Calculated results with some random noise added

Formula, Space group, Case, Method, Remark, Result
ZnSe, F-43m, "Ca migration by the vacancy mechanism, zinc-blende, on Zn's site, paired with a vacancy of Zn, charge -2", approximate DFT-r2SCAN, The r2SCAN search in 128 sites also met a path whose top is at only about 1.3 eV, three-dimensional migration energy 1.29 eV
bixbyite In2O3, No. 206, "v_O-mediated F_O diffusion, charge state +1", approximate DFT-HSE06, "r2SCAN's barrier changed by -0.48 eV from the smaller supercell to the larger, so it may not be converged in the cell's size; The final single points moved r2SCAN's barrier by +0.17 eV, so it depends on the k-points, or on which electronic state a run finds; At the lowest form or the saddle a carrier is only weakly bound, and spreads over much of the supercell", three-dimensional migration energy 1.48 eV
α-quartz SiO2, No. 154, "interstitial zirconium diffusion, charge state +2, unpaired electrons: 2", approximate DFT-r2SCAN, -, migration barrier Em in the [0 0 1] direction 0.05 eV
anatase TiO2, No. 141, "interstitial ruthenium diffusion, charge state +2", approximate DFT-r2SCAN, -, three-dimensional migration energy 1.55 eV